Predictions of a model fitted to DFT:

Crystal & Space group & Case & Functional & Remark & Result \\
\hline
Mg5ScCo4Pt (110) surface & P4mm, tetragonal & - & an ML model of the study of adsorption in HSE06+D4 (starting from r2SCAN's structures) & - & O adsorption energy (HSE06+D4) -2.14 eV \\
La5AgS8 & I-4, tetragonal & - & ML-r2SCAN+rVV10 & - & hole eff. mass 1.43 m_e \\
Y14N9S5 & R-3m, rhombohedral & - & ML-DFT-r2SCAN & - & bulk modulus K 137 GPa \\
Ba3LuSF9 & Cm, monoclinic & - & ML-DFT-HSE06 & - & predicted band gap Eg 4.23 eV \\
amorphous Si60La28Al12 oxynitride with 21% N & - & - & ML-DFT-r2SCAN & a learned potential made the glass & predicted energy gap including band tails 3.48 eV \\
SrAlN & P4/nmm, tetragonal & - & ML-DFT-r2SCAN & - & ΔEf -0.85 eV/atom \\
W (110) (Im-3m)/GeTe (11-20) (R3m) Schottky contact & - & - & ML-r2SCAN+rVV10 with HSE06 band edges & this method failed a lab check & n-type SBH 0.46 eV \\
Na2SiAg2HgGe2S8 & C2, monoclinic & Hg vacancy, Δμ at the growth limit of lowest defect ΔHf & ML-r2SCAN with HSE06 band edges & further charges may be stable & defect formation enthalpy with the Fermi energy at midgap 0.56 eV \\
CaCu2O4 & Pmna, orthorhombic & - & ML-DFT-r2SCAN & - & effective mass of electrons 1.80 m_e \\
LaCu3Li2 & P6/mmm, hexagonal & - & ML-DFT-r2SCAN & - & plasma energy ħω_p 4.55 eV \\
Pd (111)–Ta2O5 (110) interface & - & - & ML-r2SCAN+rVV10 with HSE06 band edges & - & n-type SBH 2.46 eV \\
Xe (111) (Fm-3m) deposited on CuInSe2 (103) (I-42d) & - & - & ML-r2SCAN+rVV10 with HSE06 band edges & - & valence band step from CuInSe2 to Xe -2.71 eV \\